According to ML-r²SCAN, AcHTe (space group P6_3/mmc, no. 194) has a hole mass of 0.71 m_e. At the ML-HSE06 + SOC level, Si/In0.4375Ga0.5625As0.8125P0.1875 on GaAs(001) (remark: this method failed a lab check) shows a hole barrier from the first layer into the second of -0.18 eV. According to ML-r²SCAN, Ba3Al3NbGe2O14 (space group P321, no. 150) has a static dielectric constant of 11.4. According to ML-r2SCAN with HSE06's shift, amorphous Al46K29Si13Sr12 oxide (remark: a learned potential made the glass; this method failed a lab check) has an estimated Tauc gap of 5.12 eV.